Machine-learning estimates, not calculations

Within ML-HSE06, a single Zn atom replacing Si immediately neighbouring Mn at a site normally held by Si in beta-Si3N4 (P63/m) is found to have a binding energy (positive if they attract) (Mn_Si(0) + Zn_Si(-2) → Mn_Si–Zn_Si(-2)) of 0.35 eV. Within estimated HSE06, Se at a C site paired with Zn in place of one C atom in diamond (C) is found to have a binding energy of the complex formed via Se_C(+2) + Zn_C(0) → Se_C–Zn_C(+2) of 2.38 eV. Within ML-predicted HSE06, the Be_Si-Cu_i pair in 4H-SiC is found to have a binding energy when E_F lies at the valence band's top of 1.35 eV. Within ML-estimated HSE06, Al on Hf's site next to interstitial O in polar orthorhombic HfO2 is found to have a binding energy (positive if they attract) (Fermi level at the conduction band's bottom) of 0.2 eV. A Ga interstitial next to an O_i interstitial in beta-Ga2O3 (C2/m) was studied in estimated HSE06, where its reaction energy gain for Ga_i(+3) + O_i(-2) → Ga_i–O_i(+1) equals 3.6 eV. The Ga_Al-Re_Al pair in wurtzite AlN (P63mc) was studied in ML-predicted HSE06, where its binding energy evaluated at mid-gap equals 0.01 eV. Within ML-predicted HSE06, Na on Ga's site next to Ta on Ga's site in zinc-blende GaAs is found to have a binding energy (positive if they attract) (Na_Ga(-2) + Ta_Ga(+1) → Na_Ga–Ta_Ga(-1)) of 0.69 eV. The In_Hf substitutional defect next to a single Ti atom replacing Hf in HfZrO4 (Pc) (an ordered alloy) was studied in estimated HSE06, where its binding energy (positive if they attract) (between neutral defects) equals 0.21 eV. Within ML-HSE06, the Cu_In substitutional defect immediately neighbouring the Be_In substitutional defect in bixbyite In2O3 is found to have a binding energy for all-neutral constituents of 0.86 eV. Within ML-estimated HSE06, a vacant La site and interstitial Mn on neighbouring sites in rhombohedral LaAlO3 (R-3c) is found to have a binding energy (positive if they attract) (v_La(-1) + Mn_i(+4) → v_La–Mn_i(+3)) of 3.54 eV. Si at a site normally held by In in the first coordination shell of one As atom in place of a host In atom in zinc-blende InP was studied in ML-HSE06, where its energy gain upon As_In(+1) + Si_In(+1) → As_In–Si_In(+2) equals -0.18 eV. A vacancy of Ga next to interstitial N in wurtzite GaN (P63mc) was studied in ML-HSE06, where its association energy for v_Ga(0) + N_i(+1) → v_Ga–N_i(+1) equals 3.89 eV. Substitutional Ge on the Si sublattice beside Ag replacing a Si atom in diamond cubic Si was studied in ML-estimated HSE06, where its binding energy (positive if they attract) (Ag_Si(+1) + Ge_Si(0) → Ag_Si–Ge_Si(+1)) equals 0.14 eV. Within ML-estimated HSE06, a nearest-neighbor pair of P in place of one S atom and N at a S site in 2H-WS2 (P63/mmc) is found to have a binding energy when E_F lies at mid-gap of -0.21 eV. Within ML-predicted HSE06, Ti at a Zr site paired with an extra, interstitial Cr atom in monoclinic ZrO2 (P21/c) is found to have a binding energy at E_F = the conduction band's bottom of 0.33 eV. Within surrogate HSE06, C on O's site next to Mg on Ge's site in rutile GeO2 (P42/mnm) is found to have a binding energy (positive if they attract) (C_O(+4) + Mg_Ge(0) → C_O–Mg_Ge(+4)) of 5.22 eV.